Estimates for ideal, clean interfaces

With surrogate r2SCAN+rVV10, we obtain for C2/m Nb6C5(11-1) on P63/mmc Ho(10-11) an ideal work of separation of 3.6 J/m².
With surrogate r2SCAN+rVV10, we obtain for Cmcm NiB(010) on C2/m TiO(201) an ideal work of separation of 2.59 J/m².
With surrogate r2SCAN+rVV10, we obtain for lanthanum tristannide (110) (Pm-3m)/beryllium sulfide (110) (F-43m) (remark: this method failed a lab check: work of separation) an ideal work of separation of 0.8 J/m².
With surrogate r2SCAN+rVV10, we obtain for trinickel silicide (110) (Pm-3m)/tin sesquisulfide (001) (Pnma) (remark: this method failed a lab check: work of separation) an ideal work of separation of 2.2 J/m².